Approximate values from a learned model for known or invented materials.

According to ML-DFT-r2SCAN, a-Al2O3 covered by crystalline AlHf, interfacial oxygen 4.5 nm⁻² (remark: a learned potential made the glass) has a unrelaxed work of separation of 2.5 J/m².
According to ML-DFT-r2SCAN, Mn3ZrN2 [Pm] has a shear modulus of 92 GPa.
At the ML-r²SCAN+rVV10 level, NiMoTeO6 [P2_12_12] (evaluated at temperature T = 300 K) shows an isotopically pure lattice thermal conductivity of 2.9 W/(m K).
According to ML-r²SCAN+rVV10, HfTa4Te8 [C2/m] has a shear modulus of 41 GPa.
At the ML-DFT-r2SCAN level, Au6Zn5Sn [Immm] shows a plasma frequency of 7.5 eV.
According to ML-r²SCAN+rVV10 with HSE06 band edges, an orthorhombic NiGe(001)/2H delafossite AgAlO2(10-10) stack (remark: this method failed a lab check) has an electron barrier of 0.7 eV.
According to ML-r²SCAN+rVV10, FrCsRbI3 [Pnma] has an electron effective mass of 0.4 m_e.
According to ML-r²SCAN+rVV10 and PBEsol+U, Be2MnTe3 [Cc] has an electronic permittivity of 7.9.
According to ML-r²SCAN+rVV10, Hf2BeH12C14S6N4 [Cc] has a formation energy of -0.2 eV/atom.
According to ML-r²SCAN+rVV10, amorphous Si77Zr18Al5 oxide (remark: a learned potential made the glass) has a formation energy of -3.1 eV/atom.
At the ML-DFT-r2SCAN level, Dy2GaN3 [C2/c] shows a shear modulus of 85 GPa.
According to ML-r²SCAN+rVV10, Ta(110) in contact with Ti-ended Ti3SiC2(0001) (remark: this method failed a lab check) has a work of separation of 4.8 J/m².
At the ML model of the study of a defect (r²SCAN, against HSE06's band edges) level, H_i in B2O3 [C2/m] (remark: further charges may be stable) shows a defect's formation energy in mid-gap, under the growth that favours it of 2.1 eV.
At the ML model of a dielectric-dependent hybrid+SOC level, Sr0.5Pb0.5Ti0.75Ge0.25O3/BaHfxGe1−xO3 (x = 0.25), strained to SrTiO3 (001) (remark: this method failed a lab check) shows an electron barrier from the first layer into the second of 0.0 eV.
At the ML-r²SCAN+U level, Cu2MnTi2O8 [C2] shows an estimated band gap of 1.3 eV.
At the ML-r²SCAN+rVV10 with HSE06 band edges level, monolayer MoSe2 on Zn(0001) (remark: this method failed a lab check) shows an electron barrier of 0.6 eV.